Surrogate-model predictions

crystal, space group, case, theory, result
GaN, -, F_i–Y_Ga, ML-estimated HSE06, complex binding energy (isolated defects minus complex) for neutral pair from neutral constituents 0.71 eV
monoclinic HfO2, P21/c, Sn on Hf's site next to interstitial Cr, estimated HSE06, complex binding energy (isolated defects minus complex) for neutral pair from neutral constituents 0.34 eV
α-quartz SiO2, P3221, Fe on Si's site next to P on O's site, ML-estimated HSE06, complex binding energy (isolated defects minus complex) for Fe_Si^{×} + P_O^{•} → (Fe_Si-P_O)^{•} 2.95 eV
3C-SiC, F-43m, Ge_Si–Ga_Si, ML-HSE06, complex binding energy (isolated defects minus complex) for neutral pair from neutral constituents -0.06 eV
rhombohedral LaAlO3, R-3c, In_La–Hf_Al, ML-predicted HSE06, complex binding energy (isolated defects minus complex) for Hf_Al^{•} + In_La^{•} → (Hf_Al-In_La)^{••} 0.07 eV
Si, -, N_i–B_Si, ML-predicted HSE06, complex binding energy (isolated defects minus complex) for B_Si′ + N_i^{•} → (B_Si-N_i)^{×} 1.24 eV
m-ZrO2, -, Cu_i–Ni_Zr, ML-estimated HSE06, complex binding energy (isolated defects minus complex) for Ni_Zr^{•} + Cu_i^{••} → (Ni_Zr-Cu_i)^{•••} 0.53 eV
monoclinic Ga2O3, -, Ga_i–F_O, surrogate HSE06, complex binding energy (isolated defects minus complex) for F_O^{•} + Ga_i^{•} + 2 e⁻ → (F_O-Ga_i)^{×} 0.32 eV
h-BN, -, complex formed by a zinc-for-boron substitution and a zirconium-for-boron substitution, ML-HSE06, complex binding energy (isolated defects minus complex) for neutral pair from neutral constituents 3.53 eV
cassiterite (SnO2), -, Va_Sn–Ti_Sn, surrogate HSE06, complex binding energy (isolated defects minus complex) for neutral pair from neutral constituents 1.02 eV
α-Al2O3, R-3c, Te on O's site next to interstitial O, estimated HSE06, complex binding energy (isolated defects minus complex) for neutral pair from neutral constituents 1.06 eV
hexagonal La2O3, P-3m1, In on La's site next to N on O's site, ML-predicted HSE06, complex binding energy (isolated defects minus complex) for neutral pair from neutral constituents 0.28 eV